Neither calculated nor measured, every value below is a machine-learned model's estimate of what the named method would find. Some random noise has been added.

The predicted binding energy (energy released when two neutral defects form a neutral pair) for a single Sc interstitial and one Pt atom in an interstitial position in adjacent positions in the bulk hexagonal BN lattice, using surrogate HSE06, is 2.44 eV.
The relaxed separation work (lower of the values for leaving the impurity on the film or on the substrate) obtained with surrogate r2SCAN for Cr(110) on NbN(110) (rock salt structure) with B at an areal density of 4.2 nm^-2 trapped beneath the film (remark: not checked against measurements) is about 4.4 J/m2.
When the nearest-neighbour pair of substitutional La on the Ge site and the S_Ge substitutional defect in germanium is treated with surrogate HSE06, the neutral complex binding energy is 3.3 eV.
For the minimum segregation energy (interface minus semiconductor interior, at the most favourable site) for Sr5Si3 on SiGe(001) with B on the Si sublattice at the interface (remark: an idealized interface), the surrogate r2SCAN value is -0.66 eV.
Note that the surrogate r2SCAN segregation energy (energy change on moving the dopant from inside the semiconductor to its most stable interface site) for an interstitial N atom at the interface of Si(111) with an overlayer of ErAu (remark: an idealized interface) is about -1.8 eV.
Method: surrogate r2SCAN+rVV10; property: film-substrate work of separation (including relaxation, with the impurity remaining on the surface where it is more stable); structure: Ni(111) in contact with baddeleyite-type HfO2(001) across an interface containing 12.6 atoms of O per square nanometre (remark: this method failed a lab check: a work of adhesion's change between two substrates); value: 1.0 J/m².
Note on substitutional Mo on the B site immediately neighbouring O occupying one As site in BAs: binding energy (cost of moving the two defects far apart, all species neutral) with surrogate HSE06 is 2.3 eV.
In the surrogate r2SCAN description of the Ni interstitial where WGe2 meets Si(001) (remark: an idealized interface), the bulk-to-interface segregation energy is about -1.25 eV.
For the interface segregation energy (lowest-energy interface site minus semiconductor bulk site) of Ti on Si(110) with a substitutional Sb atom at the interface (remark: an idealized interface), surrogate r2SCAN yields about -1.3 eV.
